# Predictions of a model fitted to DFT (not first-principles results)

## Sr2RhTaO6 (Fm-3m)
ML-HSE results
predicted band gap: 3.25 eV

## La3Hf4V2Sn12 (Pc, monoclinic)
ML-HSE results
predicted band gap: 0.00 eV